# Surrogate-model predictions for materials that may not exist

AgNiTe₄(11-1) in P2/m | ML-r2SCAN+rVV10 | work function 4.92 eV